Properties predicted by machine learning for real and hypothetical materials (not calculations):

At the ML model of a dielectric-dependent hybrid with spin–orbit coupling level, a SrGeO3/Na0.5Ag0.5TaO3 heterostructure (substrate: SrTiO3(001)) (remark: this method failed a lab check) shows a barrier height for holes going from SrGeO3 to Na0.5Ag0.5TaO3 of -0.39 eV.
According to an ML model of a dielectric-dependent hybrid with spin–orbit coupling, a LaScO3/BaSnO3 heterostructure (substrate: KTaO3(001)) (remark: this method failed a lab check) has a barrier height for holes going from LaScO3 to BaSnO3 of 0.66 eV.
According to an ML model of a dielectric-dependent hybrid with spin–orbit coupling, Sr0.5Ca0.5Zr0.75Ti0.25O3/SrZrO3 on SrZrO3(001) (remark: this method failed a lab check) has a barrier height for holes going from Sr0.5Ca0.5Zr0.75Ti0.25O3 to SrZrO3 of 0.25 eV.
At the ML model of a dielectric-dependent hybrid with spin–orbit coupling level, a BaSn0.25Ti0.75O3/Ba0.5Pb0.5TiO3 heterostructure (substrate: AgNbO3(001)) (remark: this method failed a lab check) shows a barrier height for holes going from BaSn0.25Ti0.75O3 to Ba0.5Pb0.5TiO3 of -1.03 eV.
According to an ML model of a dielectric-dependent hybrid with spin–orbit coupling, β-In0.25Ga1.75O3/β-Al1.25In0.5Ga0.25O3 on β-AlGaO3(001) (remark: this method failed a lab check) has a barrier height for holes going from β-In0.25Ga1.75O3 to β-Al1.25In0.5Ga0.25O3 of 0.09 eV.
At the ML model of a dielectric-dependent hybrid with spin–orbit coupling level, LaScO3/Ba0.5Pb0.5Hf0.5Ti0.5O3 on SrSnO3(001) (remark: this method failed a lab check) shows a barrier height for holes going from LaScO3 to Ba0.5Pb0.5Hf0.5Ti0.5O3 of -0.57 eV.
At the ML model of a dielectric-dependent hybrid with spin–orbit coupling level, a PbTiO3/AgNbO3 heterostructure (substrate: PrScO3(001)) (remark: this method failed a lab check) shows a barrier height for holes going from PbTiO3 to AgNbO3 of 0.26 eV.
At the ML model of a dielectric-dependent hybrid with spin–orbit coupling level, an AgTaO3/PbZr0.25Ti0.75O3 heterostructure (substrate: BaTiO3(001)) (remark: this method failed a lab check) shows a barrier height for holes going from AgTaO3 to PbZr0.25Ti0.75O3 of -0.43 eV.